Machine-learning estimates, not calculations

Pr2O2Te(101) with a LaPb3(110) overlayer
functional: ML-estimated r²SCAN+rVV10
remark: this method failed a lab check: work of separation
interface separation energy: 0.87 J m-2

Ce(001)/ZnO(10−10) stack
functional: ML-estimated r²SCAN+rVV10
remark: this method failed a lab check: a work of adhesion's change between two substrates
work of interfacial separation per unit area: 2.19 J m-2

SrBi2O4(100) with a Bi4Se3(0001) overlayer
functional: ML-estimated r²SCAN+rVV10
remark: this method failed a lab check: work of separation
interface separation energy: 0.26 J m-2

Rb2P3(111) with a Nb3B4(001) overlayer
functional: ML-estimated r²SCAN+rVV10
remark: this method failed a lab check: work of separation
interface separation energy: 1.65 J m-2

WSe2(0001) with a RhTe(10-11) overlayer
functional: ML-estimated r²SCAN+rVV10
remark: this method failed a lab check: work of separation
interface separation energy: 0.65 J m-2

Sr4As2O(001) with a ZrTe(10-11) overlayer
functional: ML-estimated r²SCAN+rVV10
remark: this method failed a lab check: work of separation
interface separation energy: 1.3 J m-2

P42/mnm MoO2(001) on P41212 TeO2(100)
functional: ML-estimated r²SCAN+rVV10
remark: this method failed a lab check: work of separation
interface separation energy: 1.07 J m-2

Rb2Se(111) with a V2GaC(0001) overlayer
functional: ML-estimated r²SCAN+rVV10
remark: this method failed a lab check: work of separation
interface separation energy: 0.53 J m-2